1. amorphous Si92Zr8 oxynitride with 41% N: ML-DFT (r2SCAN) (remark: a learned potential made the glass) DC dielectric constant 6.67
2. amorphous Si48H30C14N8 at 2.240 g/cm³: ML-DFT (r2SCAN) (remark: a learned potential made the glass) DC dielectric constant 10.9
3. amorphous Hf66Sr20Zr14 oxide: ML-DFT (r2SCAN) (remark: a learned potential made the glass) DC dielectric constant 17.9
4. non-crystalline La11.8Hf11.1Zr8.3Nb3.5O65.3: ML-DFT (r2SCAN) (remark: a learned potential made the glass) DC dielectric constant 22.7
5. non-crystalline Si23.8Mg18.7O40.3N17.3: ML-DFT (r2SCAN) (remark: a learned potential made the glass) DC dielectric constant 8.2
6. amorphous Si77Co23 oxynitride with 31% N: ML-DFT (r2SCAN) (remark: a learned potential made the glass) DC dielectric constant 6.52
7. non-crystalline B26.1Al11.5Zr6.6O27.9N27.9: ML-DFT (r2SCAN) (remark: a learned potential made the glass) DC dielectric constant 8.9
8. non-crystalline Sn22.4Zr7.2Ga2.8Zn2.1O65.5: ML-DFT (r2SCAN) (remark: a learned potential made the glass) DC dielectric constant 15.7
9. non-crystalline Si32.5Al1O66.5: ML-DFT (r2SCAN) (remark: a learned potential made the glass) DC dielectric constant 3.83
10. non-crystalline PbAlAsSe (atomic ratio Pb:Al:As:Se = 16:9:18:57): ML-DFT (r2SCAN) (remark: a learned potential made the glass) DC dielectric constant 17.5
11. non-crystalline Al29.2Ga10.8O60: ML-DFT (r2SCAN) (remark: a learned potential made the glass) DC dielectric constant 9.3
12. non-crystalline Zn19.5W9.2Ge8.1O63.2: ML-DFT (r2SCAN) (remark: a learned potential made the glass) DC dielectric constant 11.0